Estimated by a model fitted to DFT

a cubic NbIr3 (100)/cubic Cu (111) stack was studied in surrogate r2SCAN+rVV10, where its work of interfacial separation equals 4.23 J m-2.
Within surrogate r2SCAN+rVV10, a cubic PrMg2 (100)/cubic CoSi (100) stack is found to have a work of interfacial separation of 3.04 J m-2.
a trigonal Ti3O (0001)/tetragonal MgH2 (101) stack was studied in surrogate r2SCAN+rVV10 (remark: this method failed a lab check: work of separation), where its work of interfacial separation equals 2.53 J m-2.
Within surrogate r2SCAN+rVV10, an orthorhombic RuAs2 (010)/cubic BaSnO3 (100) stack is found to have a work of interfacial separation of 1.08 J m-2.
Within surrogate r2SCAN+rVV10, a cubic LaMg (111)/hexagonal NbAu2 (10-10) stack is found to have a work of interfacial separation of 3.7 J m-2.
Within surrogate r2SCAN+rVV10, Pa-3 PdSb2(100) on Fm-3m PaAs(100) is found to have a work of interfacial separation of 1.42 J m-2.
a cubic HfMo2 (100)/tetragonal Hf3Te2 (001) stack was studied in surrogate r2SCAN+rVV10, where its work of interfacial separation equals 1.96 J m-2.
a cubic BAs (111)B/trigonal ZrSe2 (0001) stack was studied in surrogate r2SCAN+rVV10, where its work of interfacial separation equals 0.83 J m-2.